## Ba4AsSe2 (R3m)
ML-r2SCAN+rVV10 results
formation energy: -1.78 eV per atom